ML-r²SCAN+rVV10 gives cubic HfB12(111)/1T-PtTe2(0001) (remark: this method failed a lab check) a work of separation of 1.12 J/m².
ML-DFT-HSE06 predicts that a Se-on-As substitution in BaAs2O6 (#15) (remark: further charges may be stable) has a transition level above valence band (+1/0) of 3.12 eV.
ML-DFT-r2SCAN predicts that amorphous Ge0.63Mg0.37O1.23N0.27 (remark: a learned potential made the glass) has a predicted gap with tail states of 2.87 eV.
ML-r²SCAN+rVV10 with HSE06 band edges predicts that the Ru(10-11)/1L-TiS3 junction (remark: this method failed a lab check) has an electron barrier of 0.03 eV.
ML-DFT-r2SCAN predicts that ClScS2O7 (#5) (temp. 300 K) has an isotopically pure lattice thermal conductivity of 1.63 W/(m K).
ML-DFT-r2SCAN predicts that Mn in dilute solid solution in alpha-Ta has a heat of solution from its element of 0.27 eV.
ML-r²SCAN+rVV10 predicts that amorphous Sn40As34Se26 (at.%) (remark: a learned potential made the glass) has a density of 5.55 g/cm³.
ML-HSE06 with spin-orbit coupling where it matters, averaged at 300 K, over all directions predicts that CsGaS2 (C2/c) (carriers: holes) has a mean hole mass in HSE06 of 2.29 mₑ.
ML-r²SCAN+rVV10 gives amorphous Nb5B76H19 (at.%, density 1.426 g/cm³) (remark: a learned potential made the glass) a Young's modulus of 93 GPa.
ML-r²SCAN+rVV10 gives amorphous B5C88N7 (at.%, density 3.162 g/cm³) (remark: a learned potential made the glass) a Young's modulus of 695 GPa.
ML-DFT-r2SCAN gives CdMo deposited on a-Al2O3 (remark: a learned potential made the glass; this method failed a lab check) an effective work function of 3.90 eV.
ML-r²SCAN+rVV10 with HSE06 band edges predicts that a trigonal Sb2Te(0001) contact on monoclinic ZrSe3(001) (remark: this method failed a lab check) has an electron barrier of 0.20 eV.
ML-DFT-r2SCAN predicts that Sn3InCa5 (#62) has a formation energy of -0.71 eV/atom.
ML-HSE06 + SOC predicts that a Ge/Cd0.375Mg0.625S0.75Se0.125Te0.125 heterostructure grown on Hg0.25Zn0.75Se(001) (remark: this method failed a lab check) has an electron barrier from the first layer into the second of 0.21 eV.
ML-r²SCAN+rVV10 gives GaSiAsS (#156) (temp. 300 K) an isotopically pure lattice thermal conductivity of 32.2 W/(m K).
ML-r²SCAN+U predicts that MoCuP2O8F2 (#2) (remark: without LO-TO splitting) has a highest zone-center phonon of 1190 cm-1.
ML-DFT-HSE06 predicts that C10H23ClOZn (#2) has a predicted band gap of 6.07 eV.
ML-DFT-r2SCAN predicts that GaBa2O3 (#4) has an electron effective mass of 1.53 m_e.
ML-r²SCAN with HSE06's shift gives amorphous Al72Si28 oxynitride with 43% N (remark: a learned potential made the glass; this method failed a lab check) a predicted Tauc gap of 4.81 eV.
ML-r²SCAN+rVV10 with HSE06 band edges gives the HfTe2/1L-WSSe (Se side down) junction (remark: this method failed a lab check) an electron barrier of 1.53 eV.
ML-DFT-r2SCAN gives NbLi2NaSi4O12 (#5) a shear modulus of 55 GPa.
ML-DFT-r2SCAN predicts that CsAsTeSe6 (#149) has an electronic permittivity by r2SCAN of 8.8.
ML-r²SCAN+rVV10 with HSE06 band edges predicts that P-3m1 PtSe2(0001) on I4/mmm Ba2HfS4(001) (remark: this method failed a lab check) has an electron barrier of 0.87 eV.
ML-r²SCAN+rVV10 with HSE06 band edges predicts that a hexagonal LaSeF(10-10)/cubic Ge(111) junction, fit 2 has a valence offset (film less substrate) of -1.63 eV.
ML-DFT-HSE06 gives the (001) surface of ReAgO4 (#2) (from the bulk band edges) an ionization potential of 7.92 eV.
ML-DFT-r2SCAN gives Mo2ZnV6Mn5 (#123) a resistivity at 300 K of 29.2 μΩ cm.
ML-r²SCAN+rVV10 gives trigonal MgBr2(0001)/rhombohedral Sb2TeSe2(0001) (remark: this method failed a lab check) a work of separation of 0.19 J/m².
ML-r²SCAN+rVV10 gives CoH6Ge4O6 (#14) a shear modulus of 11.4 GPa.
ML-HSE06 on a learned potential's paths gives Vac_Zr migration in ZrSc2MnS6 (#146) (ion charge: 1, path: the easiest) a migration barrier of 1.66 eV.
ML-r²SCAN with HSE06 band edges gives an interstitial F atom in ZnS (#186) (defect formation energy minimized over growth conditions) (remark: further charges may be stable) a formation energy with Fermi level in mid gap of 0.91 eV.
ML-r²SCAN+rVV10 with HSE06 band edges gives paratellurite-type TeO2(101) covered by Ag(111) an electron barrier of 1.37 eV.
ML-DFT-r2SCAN predicts that Sc2AsSe (R3m) has a predicted band gap of 0.00 eV.